Estimates for ideal, clean interfaces

surrogate r2SCAN+rVV10 predicts that Fm-3m TbAs(100) on Pm-3m TmAu(100) has a work of separation of 2.1 J m-2.
surrogate r2SCAN+rVV10 predicts that a tetragonal MoSi2(101)/antifluorite Li2O(111) junction (remark: this method failed a lab check: work of separation) has a work of separation of 0.9 J m-2.